ML estimates:

When non-crystalline Ti–Sc–Ge–Si (28 at.% Ti, 25 at.% Sc, 37 at.% Ge and 10 at.% Si) is calculated with ML-r²SCAN (remark: a learned potential made the glass; the modulus is about 15% above a fully relaxed glass's), the elastic modulus is 110 GPa. We ran ML-r2SCAN+rVV10 on non-crystalline As–Se–S (4 at.% As, 12 at.% Se and 84 at.% S) (remark: a learned potential made the glass) and found that its elastic modulus is 11 GPa. We ran ML-r2SCAN+rVV10 on non-crystalline Si0.56Ga0.25Mg0.11W0.08Ox (remark: a learned potential made the glass) and found that its elastic modulus is 65 GPa. We ran ML-r2SCAN+rVV10 on amorphous Ba74Nb19Pb7 oxide (remark: a learned potential made the glass) and found that its elastic modulus is 40 GPa. We ran ML-r2SCAN+rVV10 on amorphous Ge66Bi34 oxide (remark: a learned potential made the glass) and found that its elastic modulus is 50 GPa. We ran ML-r2SCAN+rVV10 on non-crystalline tin indium gallium oxide (Sn0.8In0.14Ga0.06O1.9) (remark: a learned potential made the glass) and found that its elastic modulus is 127 GPa. When non-crystalline hafnium niobium oxynitride (Hf0.74Nb0.26O1.797N0.222) is calculated with ML-r2SCAN+rVV10 (remark: a learned potential made the glass), the elastic modulus is 141 GPa. When amorphous Ge56Te32Se12 is calculated with ML-r2SCAN+rVV10 (remark: a learned potential made the glass), the elastic modulus is 35 GPa. We ran ML-r²SCAN on a-Pd–Ta–W (66 at.% Pd, 28 at.% Ta and 6 at.% W) (remark: a learned potential made the glass; the modulus is about 15% above a fully relaxed glass's) and found that its elastic modulus is 120 GPa. We ran ML-r2SCAN+rVV10 on amorphous In7Te80Se13 (remark: a learned potential made the glass) and found that its elastic modulus is 20 GPa. We ran ML-r²SCAN on a-Cu–Cr–P (48 at.% Cu, 44 at.% Cr and 8 at.% P) (remark: a learned potential made the glass; the modulus is about 15% above a fully relaxed glass's) and found that its elastic modulus is 101 GPa. We ran ML-r2SCAN+rVV10 on non-crystalline HfTeSiTiOx (Hf:Te:Si:Ti = 57:27:12:4) (remark: a learned potential made the glass) and found that its elastic modulus is 92 GPa. We ran ML-r2SCAN+rVV10 on non-crystalline Bi–In–Te (17 at.% Bi, 17 at.% In and 66 at.% Te) (remark: a learned potential made the glass) and found that its elastic modulus is 23 GPa. When non-crystalline AlGaWOx (Al:Ga:W = 80:13:7) is calculated with ML-r2SCAN+rVV10 (remark: a learned potential made the glass), the elastic modulus is 142 GPa. We ran ML-r²SCAN on amorphous Co72B24Mo4 (remark: a learned potential made the glass; the modulus is about 15% above a fully relaxed glass's) and found that its elastic modulus is 191 GPa. When amorphous Ti90Zr10 oxynitride with 67% N is calculated with ML-r2SCAN+rVV10 (remark: a learned potential made the glass), the elastic modulus is 166 GPa. When non-crystalline Fe–Ge–Te–Se (12 at.% Fe, 23 at.% Ge, 37 at.% Te and 28 at.% Se) is calculated with ML-r2SCAN+rVV10 (remark: a learned potential made the glass), the elastic modulus is 22 GPa. We ran ML-r2SCAN+rVV10 on non-crystalline lanthanum scandium oxynitride (La0.51Sc0.49O0.814N0.458) (remark: a learned potential made the glass) and found that its elastic modulus is 94 GPa. When non-crystalline aluminum barium silicon strontium oxynitride (Al0.39Ba0.35Si0.2Sr0.06O1.158N0.158) is calculated with ML-r2SCAN+rVV10 (remark: a learned potential made the glass), the elastic modulus is 69 GPa. When non-crystalline Ta0.57Ti0.19La0.15Nb0.09Ox is calculated with ML-r2SCAN+rVV10 (remark: a learned potential made the glass), the elastic modulus is 91 GPa. When non-crystalline Si0.204C0.796:H (7 at.% H, 2.434 g/cm3) is calculated with ML-r2SCAN+rVV10 (remark: a learned potential made the glass), the elastic modulus is 228 GPa. When amorphous Fe59Ta41 oxide is calculated with ML-r2SCAN+rVV10 (remark: a learned potential made the glass), the elastic modulus is 91 GPa. We ran ML-r2SCAN+rVV10 on amorphous Ir64Si15Sr16Ti5 oxide (remark: a learned potential made the glass) and found that its elastic modulus is 74 GPa. We ran ML-r2SCAN+rVV10 on non-crystalline As–Te–Se (18 at.% As, 16 at.% Te and 66 at.% Se) (remark: a learned potential made the glass) and found that its elastic modulus is 15 GPa.